ML estimates for materials that may not exist

amorphous Si40Sb37Te23
functional: ML-r2SCAN+D3
remark: a learned potential made the glass
energy of formation: 0.05 eV per atom

silicon magnesium lanthanum oxynitride glass (Si0.43Mg0.35La0.22O0.835N0.47)
functional: ML-DFT (r2SCAN)
remark: a learned potential made the glass
energy of formation: -2.41 eV per atom